Surrogate-model predictions

rhombohedral LaAlO3, V_O-Cu_i pair
functional: ML-HSE06
neutral binding energy: 1.49 eV

zinc-blende AlAs, Ga substituting Al and migrating via a Al vacancy in the -3 charge state
functional: estimated r2SCAN
migration barrier: 1.93 eV